A fitted model's guesses for possibly hypothetical materials

ML-r2SCAN+rVV10 gives 1L ZrNCl in contact with Nb2CS2 an unrelaxed work of adhesion of 0.25 J m⁻².

ML-r2SCAN+rVV10 predicts that SrSc2RuSb (space group P4/nmm) has an E_f of -0.79 eV per atom.

ML-r2SCAN+rVV10 predicts that non-crystalline Hf0.68La0.32O1.431N0.273 (remark: a learned potential made the glass) has a density ρ of 8.41 g/cm³.

ML-r2SCAN+rVV10 predicts that amorphous Mo31B33N30W6 at 2.987 g/cm³ (remark: a learned potential made the glass) has a ΔEf of -0.22 eV per atom.

ML-r2SCAN+rVV10 with HSE06 band edges gives trigonal AlPO4(10-10) on tetragonal CuGaSe2(110) a valence band offset Ev(AlPO4) − Ev(CuGaSe2) of -5.24 eV.

ML-r2SCAN+rVV10 with HSE06 band edges predicts that a vacancy on the sulfur sublattice in MgZnAl4S8 (space group F-43m) (defect formation energy minimized over growth conditions) (remark: further charges may be stable) has a defect formation energy at mid-gap of 1.07 eV.

ML-r2SCAN+rVV10 with HSE06 band edges predicts that monolayer SnSe2 on Ti(11-20) (remark: this method failed a lab check) has an n-type Schottky barrier of 0.25 eV.

ML-HSE06 + SOC predicts that the CdSe–AlSb heterointerface, coherently strained to (001)-oriented Zn0.25Cd0.75Se (remark: this method failed a lab check) has a valence band offset Ev(CdSe) − Ev(AlSb) of -1.25 eV.

ML-r²SCAN gives the (121) surface of MgPt4 (space group I4/m) a workfunction of 5.11 eV.

ML-HSE06 + SOC predicts that the Si0.71875Ge0.15625Sn0.125–SiGe (Ge fraction 0.625) heterointerface, coherently strained to (001)-oriented Si0.25Ge0.75 (remark: this method failed a lab check) has a conduction band offset Ec(Si0.375Ge0.625) − Ec(Si0.71875Ge0.15625Sn0.125) of 0.16 eV.

an ML model of a learned potential gives non-crystalline 86.4SiO2-13.6Al2O3 (mol%) a density ρ of 2.28 g/cm³.

ML-r²SCAN gives Si2SnTeCO10 (space group C2/m) a clamped-ion dielectric permittivity ε(∞) of 3.14.